# Learned estimates of DFT results for known or invented materials

## Ce₂GaSb₃ (space group P4̄m2)
ML-r2SCAN meta-GGA results
ħω_p: 3.06 eV

## Rb₂Gd₂SeS₃ (space group P3m1)
ML-r²SCAN+rVV10 results
estimated VBM–CBM gap: 2.31 eV

## KNbO₃ (space group R3̄), Sr-for-K substitution (SrK), in the growth environment that most promotes this defect
ML-r²SCAN with HSE06 band edges results
remark: further charges may be stable
energy of defect formation with the Fermi level at the gap centre: -1.14 eV

## TlSe (100) with an AlGaN₂ (100) [wurtzite (11-20)] overlayer
ML-r²SCAN+rVV10 with HSE06 band edges results
valence band offset (AlGaN₂ relative to TlSe): -1.59 eV

## Fm-3m KH(100) on C2 BaTi2O5(10-1)
ML-r²SCAN+rVV10 with HSE06 band edges results
valence band offset (KH relative to BaTi₂O₅): 0.97 eV

## Nb₃Ru (space group Cmmm)
ML-r2SCAN meta-GGA results
modulus of elasticity in shear: 85 GPa

## GaSb/InAs₁₋ₓSbₓ (x = 0.125), coherently strained to (001)-oriented InP
ML-HSE06 with spin–orbit coupling results
remark: this method failed a lab check
conduction band offset (InAs₀.₈₇₅Sb₀.₁₂₅ relative to GaSb): -1.02 eV

## La2MoB4 (space group R-3m), (0001) surface
ML-DFT-LDA results
surface energy per unit area: 0.86 J/m2

## C₁₁H₁₅Ta₃O₅ (space group P1̄)
ML-r²SCAN+rVV10 results
me*: 9.8 m_e

## In0.875Al0.125As0.8125P0.1875/Cd0.375Mg0.625S0.4375Se0.5625 on InP(001)
ML-HSE06 with spin–orbit coupling results
remark: this method failed a lab check
conduction band offset (Cd₀.₃₇₅Mg₀.₆₂₅S₀.₄₃₇₅Se₀.₅₆₂₅ relative to In₀.₈₇₅Al₀.₁₂₅As₀.₈₁₂₅P₀.₁₈₇₅): 0.52 eV

## CsKSnSeS₂ (space group C2/m), Cs diffusion via vacancies, ion charge: 2, path: the easiest
ML-HSE06 on a learned potential's paths results
migration barrier: 0.41 eV

## CaNiP2O7 (space group P-1)
ML-r²SCAN+U results
me*: 29 m_e